Estimates for ideal, clean interfaces

Formula & Theory & Work of separation [J/m²] \\
\hline
P63/mmc Mo2GaC(0001) on Pa-3 PdSb2(111) & ML-estimated r²SCAN+rVV10 & 3.24 \\